Estimates for ideal, clean interfaces

I41md TaAs(001) on I4/mcm Ba3SiO5(001) by ML-estimated r²SCAN+rVV10 (remark: this method failed a lab check: work of separation) -> ideal work of separation (W_sep) 1.19 J/m²
FeAs₂(101) (Pnnm)/ZnGa₂Te₄(100) (I4̄) by ML-estimated r²SCAN+rVV10 -> ideal work of separation (W_sep) 0.68 J/m²
FeRh(100) (Pm3̄m)/K₂HgO₂(001) (I4/mmm) by ML-estimated r²SCAN+rVV10 (remark: this method failed a lab check: work of separation) -> ideal work of separation (W_sep) 0.52 J/m²
CuAl(112̄) (C2/m)/PbS(100) (Fm3̄m) by ML-estimated r²SCAN+rVV10 (remark: this method failed a lab check: work of separation) -> ideal work of separation (W_sep) 1.11 J/m²
ZrAl₃(001) (I4/mmm)/TiC(100) (Fm3̄m) by ML-estimated r²SCAN+rVV10 -> ideal work of separation (W_sep) 2.24 J/m²
B₁₃C₂(011̄2) (R3̄m)/CaTiO₃(010) (Pnma) by ML-estimated r²SCAN+rVV10 (remark: this method failed a lab check: work of separation) -> ideal work of separation (W_sep) 3.42 J/m²
NbP(001) (I4₁md)/Ni₃B(001) (Pnma) by ML-estimated r²SCAN+rVV10 -> ideal work of separation (W_sep) 4.64 J/m²
Hf(101̄0) (P6₃/mmc)/MnIr(112) (P4/mmm) by ML-estimated r²SCAN+rVV10 -> ideal work of separation (W_sep) 4.61 J/m²
Ti₂InN(0001) (P6₃/mmc)/LaP(100) (Fm3̄m) by ML-estimated r²SCAN+rVV10 (remark: this method failed a lab check: work of separation) -> ideal work of separation (W_sep) 2.58 J/m²
Bi₄Se₃(0001) (R3̄m)/MoSe₂(0001) (P6₃/mmc) by ML-estimated r²SCAN+rVV10 (remark: this method failed a lab check: work of separation) -> ideal work of separation (W_sep) 0.33 J/m²
interface between Cu(111) and Sn-terminated CaSnO₃(010) by ML-estimated r²SCAN+rVV10 (remark: this method failed a lab check: a work of adhesion's change between two substrates) -> separation work 1.6 J/m²
LaZn(110) (Pm3̄m)/CaSc₂O₄(100) (Pnma) by ML-estimated r²SCAN+rVV10 (remark: this method failed a lab check: work of separation) -> ideal work of separation (W_sep) 1.29 J/m²
P21/m Ta2Se3(10-1) on P42/mnm RuIn3(001) by ML-estimated r²SCAN+rVV10 (remark: this method failed a lab check: work of separation) -> ideal work of separation (W_sep) 0.8 J/m²
Pm-3n V3Sn(100) on R-3c AlF3(01-12) by ML-estimated r²SCAN+rVV10 (remark: this method failed a lab check: work of separation) -> ideal work of separation (W_sep) 1.13 J/m²
interface between Au(001) and rutile-structured TiO₂(100) by ML-estimated r²SCAN+rVV10 (remark: this method failed a lab check: a work of adhesion's change between two substrates) -> separation work 0.5 J/m²
Pm-3m NbIr3(100) on P31c Si3N4(10-10) by ML-estimated r²SCAN+rVV10 (remark: this method failed a lab check: work of separation) -> ideal work of separation (W_sep) 3.18 J/m²
ScPt₃(111) (Pm3̄m)/YGe₃(010) (Cmcm) by ML-estimated r²SCAN+rVV10 -> ideal work of separation (W_sep) 3.34 J/m²
interface between Pt(001) and tetragonal zirconia-structured HfO₂(001) by ML-estimated r²SCAN+rVV10 (remark: this method failed a lab check: a work of adhesion's change between two substrates) -> separation work 1.32 J/m²
Fm-3m Rh(100) on Pnma TcP3(100) by ML-estimated r²SCAN+rVV10 (remark: this method failed a lab check: work of separation) -> ideal work of separation (W_sep) 4.25 J/m²
Fm-3m Ag(111) on Fd-3m LaNi2(111) by ML-estimated r²SCAN+rVV10 -> ideal work of separation (W_sep) 2.12 J/m²
Ti₅Si₄(100) (P4₁2₁2)/BeS(111)A (F4̄3m) by ML-estimated r²SCAN+rVV10 (remark: this method failed a lab check: work of separation) -> ideal work of separation (W_sep) 1.85 J/m²
MnAl(201) (P4/mmm)/CaHBr(001) (P4/nmm) by ML-estimated r²SCAN+rVV10 (remark: this method failed a lab check: work of separation) -> ideal work of separation (W_sep) 0.33 J/m²
TiAlN₂(001) (P4/mmm) [rock salt (100)]/Mo₂B(211) (I4/mcm) by ML-estimated r²SCAN+rVV10 -> ideal work of separation (W_sep) 3.23 J/m²
Pm-3m SrMg(111) on Pm-3n Mo3Si(100) by ML-estimated r²SCAN+rVV10 -> ideal work of separation (W_sep) 2.41 J/m²
NaErS₂(101̄4) (R3̄m)/Ca₃Ti₂O₇(100) (Cmc2₁) by ML-estimated r²SCAN+rVV10 -> ideal work of separation (W_sep) 1.26 J/m²
YAg(111) (Pm3̄m)/FeGa₃(111) (P4₂/mnm) by ML-estimated r²SCAN+rVV10 (remark: this method failed a lab check: work of separation) -> ideal work of separation (W_sep) 2.69 J/m²
interface between CuPd(110) and KBr(110) by ML-estimated r²SCAN+rVV10 (remark: this method failed a lab check: a work of adhesion's change between two substrates) -> separation work 0.64 J/m²
interface between La(001) and tetragonal zirconia-structured ZrO₂(001) by ML-estimated r²SCAN+rVV10 (remark: this method failed a lab check: a work of adhesion's change between two substrates) -> separation work 1.63 J/m²
Im-3m Cr(100) on Fm-3m PtSn2(110) by ML-estimated r²SCAN+rVV10 -> ideal work of separation (W_sep) 2.43 J/m²
MoSi₂(001) (I4/mmm)/IrO₂(100) (P4₂/mnm) by ML-estimated r²SCAN+rVV10 -> ideal work of separation (W_sep) 3.77 J/m²
NbN(101̄0) (P6̄m2)/CoSn₂(110) (I4/mcm) by ML-estimated r²SCAN+rVV10 -> ideal work of separation (W_sep) 0.86 J/m²
W(111) (Pm3̄n)/CaZn₂As₂(0001) (P3̄m1) by ML-estimated r²SCAN+rVV10 (remark: this method failed a lab check: work of separation) -> ideal work of separation (W_sep) 3.21 J/m²